Please note that all values here are machine-learned estimates of the indicated method's results, not actual calculations or measurements. Some random noise has been added.

For P substituting for O immediately neighbouring an interstitial Mn atom in polar orthorhombic HfO2, ML-HSE06 gives the binding energy (separated minus paired, all defects neutral) as 3.8 eV.
When the first-neighbour pair formed by one Ge atom in place of a host Cu atom and a single As atom replacing O in Cu2O is treated with ML-HSE06, the association energy (energy released on pairing, with all species neutral) is 1.34 eV.
Evaluating the pair binding energy (neutral charge states, negative if unbound) for substitutional O on the Se site and a single O adatom on neighbouring sites in monolayer MoSe2 with ML-HSE06 gives 0.1 eV.
The ML-HSE06 value of the pair binding energy (neutral charge states, negative if unbound) for BeO (P63mc) with the Be vacancy sitting right next to La occupying one Be site is about 7.92 eV.
Modelling the Ta-on-Ga substitution paired with the Mg_Ga substitutional defect at nearest-neighbour distance in GaSb (F-43m) with ML-HSE06, one finds that the defect-pair binding energy (all species neutral, positive for attraction) is about 1.2 eV.
